Estimates, from a fitted model

Columns: ML-estimated enthalpy of formation ΔH_f [eV/atom]; ML-estimated atomic volume [Å³]
NbB1.84Cu0.16 = -0.72 9.69
CrW2 = 0.05 14.55
MgH2Cl2 = -1.26 16.35
Sc2GeBr2 = -1.56 25.0
B2Te3 = 0.06 25.2
LaGa3 = -0.59 21.6
Rb2TiI6 = -1.26 40.8
ordered Na3Sb0.25P0.75 = -0.50 25.0
CI2 = 0.46 32.4
GaO = -1.99 14.67
Ga5As2 = -0.16 20.7
AlBH6 = 0.01 8.56
TiCo0.06Mn0.94O3 = -2.82 10.86
TlOF = -1.34 13.60
Lu7TlTe11 = -1.39 32.4
CdIr = 0.07 16.36
W2SeO7 = -1.77 14.09
TaI5 = -0.47 38.6
Ca2Te5 = -1.02 32.4
Si2Ir = -0.50 15.04
Cs3Mg3FeB7O16 = -2.64 13.65
K2SO3 = -1.95 17.27
KCl0.47Br0.53 = -2.15 33.5
Lu2Co2P8O25 = -2.62 12.53
KEuPBrO4 = -2.82 17.03
NdCo0.95Zn0.05O2.985 = -2.59 10.78
Pd3Pt = -0.03 14.79
CeSi2O6 = -3.31 13.26
PrV3In3Mo7 = -0.05 17.33
Tb0.4Ba0.6H1.92 = -0.67 15.42
Ge2Yb = -0.61 20.8
Ni2C3 = 0.21 8.79